# Output of a DFT surrogate for known or invented materials (not simulated directly)

With ML-r²SCAN+rVV10 shifted to the HSE06 gap, we obtain for CsKSn2Bi2 (P3m1) an onset of direct absorption at 1 per μm of 0.53 eV.